Learned estimates of DFT results for possibly hypothetical materials (not first-principles results)

1. zinc blende MgS, N_S defect: ML-HSE06 hybrid DFT (remark: further charges may be stable) transition level above valence band (0/-1) 1.34 eV
2. Mg2CdSe2O (space group Cmc21), O vacancy: ML-r2SCAN with HSE06 band edges (remark: further charges may be stable) transition level above valence band (0/-1) 3.02 eV